- Y4GeS3 (01-12) (R-3m, rhombohedral): ML-DFT-r2SCAN adsorption energy of H by r2SCAN -0.44 eV
- CuAl2-structured Ta2Si(112) with a Tl(0001) overlayer: ML-r2SCAN+rVV10 (remark: this method failed a lab check) work of separation 1.79 J/m²
- interface of In0.125Al0.875As with GaP, (001) orientation, at the in-plane lattice constant of Si0.75Ge0.25: ML-HSE06 + spin-orbit coupling (remark: this method failed a lab check) hole barrier from the first layer into the second 0.11 eV
- GaMgY3O7 (111) (P-1, triclinic): ML-DFT-r2SCAN adsorption energy of OOH by r2SCAN 3.59 eV
- amorphous B35Hf33Al32 oxide: ML-r2SCAN+rVV10 (remark: a learned potential made the glass) Young's modulus 114 GPa
- amorphous Si74Ta26 oxynitride with 76% N: ML-r2SCAN with HSE06's shift (remark: a learned potential made the glass; this method failed a lab check) predicted Tauc gap 3.45 eV
- In29Hf25P20S26 glass: ML-r2SCAN+rVV10 (remark: a learned potential made the glass) formation energy -0.81 eV/atom
- AlAs(110)/ScAu interface: ML-DFT-r2SCAN interface energy 0.19 J/m²
- GaNi3 (I4/mcm, tetragonal): ML-DFT-r2SCAN shear modulus 83 GPa
- As28Se72 glass: ML-r2SCAN+D3 (remark: a learned potential made the glass) predicted gap without tail states 1.62 eV
- SiC(110) (zinc blende type) with a Rh(001) overlayer: ML-r2SCAN+rVV10 with HSE06 band edges electron barrier 0.93 eV
- AlRhY2 (Amm2, orthorhombic): ML-DFT-r2SCAN shear modulus 20.7 GPa
- interface of ZnTe with InP0.6875Sb0.3125, (001) orientation, at the in-plane lattice constant of ZnSe: ML-HSE06 + spin-orbit coupling (remark: this method failed a lab check) electron barrier from the first layer into the second -0.96 eV
- SrH2SnS4 (I222, orthorhombic): ML-DFT-HSE06 electronic permittivity 4.44
- ZnAl3NaSiAs4Se4 (010) (Cm, monoclinic): ML-r2SCAN+rVV10 surface energy 0.82 J/m2
- (Nb2O5)0.74(In2O3)0.26 glass: ML-r2SCAN+rVV10 (remark: a learned potential made the glass) density 4.88 g/cm³